| formula | space group | case | method | remark | result |
|---|---|---|---|---|---|
| (100) Zr5Sn2Pb4SeO17 surface | No. 7 | - | ML-DFT (r2SCAN) | - | γ_surf 0.92 J m-2 |
| Mg7Zn2As2S6 | No. 115 | - | ML-G0W0 with spin-orbit coupling | - | predicted VBM–CBM gap 2.70 eV |
| (210) Dy2ZrS5 surface | No. 62 | - | ML-DFT (r2SCAN) | - | γ_surf 0.71 J m-2 |
| Sc2Mg6ZnBi | No. 166 | - | ML-DFT (r2SCAN) | - | ω_p 3.30 eV |
| K2Ta4Nb2AgCl18 | C2/m | - | ML-r2SCAN+U+rVV10 | - | electron effective mass 15.5 m0 |
| Ta2Pd3Se8 | No. 55 | point defect W_Ta | ML-r2SCAN with HSE06 band edges | further charges may be stable | ε(0/+) − E_v 0.98 eV |
| amorphous Ge33Si5Se62 | - | - | an ML model of a learned potential | - | density (d) 4.13 g/cc |
| CaPdGa2Al4 | No. 12 | - | ML-DFT (r2SCAN) | - | modulus of rigidity (G) 46.2 GPa |
| (100) Ca5AuHf2 surface | No. 140 | - | ML-DFT (r2SCAN) | - | work function φ 2.74 eV |
| Li2CuSnF8 | No. 12 | - | ML-DFT (r2SCAN) | - | hole effective mass m_p* 21.7 m0 |
| C6H5K2NaO7 | P-1 | - | ML-r2SCAN+rVV10 | - | bulk modulus B_0 29.2 GPa |
| amorphous Si63La24Y13 oxynitride with 6% N | - | - | ML-DFT (r2SCAN) | a learned potential made the glass | predicted electronic gap counting tail states 4.04 eV |
| Ga8Nb7SbO32 | No. 8 | - | ML-DFT (r2SCAN) | - | bulk modulus B_0 159 GPa |
| (010) Fe2ZrGa surface | No. 51 | - | ML-RPBE | - | OH adsorption energy (RPBE) -1.40 eV |
| K3In6H2ICl16 | No. 2 | - | ML-r2SCAN+rVV10 | - | electron effective mass 1.32 m0 |
| Sc2Ga4Si3Te15 | C2/m | - | ML-DFT (r2SCAN) | - | ε_∞ (r2SCAN) 9.0 |
| RbRhTeO6 | No. 149 | - | ML-DFT (r2SCAN) | - | electron effective mass 15.7 m0 |
| cubic TmMg(110)/cubic AlP(110) stack | - | - | ML-r2SCAN+rVV10 with HSE06 band edges | this method failed a lab check; 4f levels left out | n-type SBH 0.41 eV |
| K8As2Te | No. 166 | - | ML-r2SCAN+rVV10 | - | bulk modulus B_0 15.1 GPa |
| cubic LiI(110)/hexagonal BeO(11-20) heterojunction, fit 2 | - | - | ML-r2SCAN+rVV10 with HSE06 band edges | - | valence band discontinuity ΔE_v (positive if higher in LiI) 2.88 eV |
| TiMoRu | No. 63 | - | ML-r2SCAN+rVV10 | - | modulus of rigidity (G) 115 GPa |
| CsZr2Br9 | No. 146 | - | ML-r2SCAN+rVV10 | - | hole effective mass m_p* 5.2 m0 |
| ThCo4Ga | No. 187 | one cobalt and one thorium atom with their lattice sites swapped, charge: 0 | ML-DFT (r2SCAN) | - | site-exchange energy for two neighboring atoms 2.93 eV |
| (010) LaAgIn2 surface | No. 63 | - | ML-DFT (r2SCAN) | - | work function φ 3.99 eV |